| crystal | theory | remark | electron barrier [eV] |
|---|---|---|---|
| 1L-GeSe contacted by Os (0001) | ML-r²SCAN+rVV10 with HSE06 band edges | this method failed a lab check | 0.86 |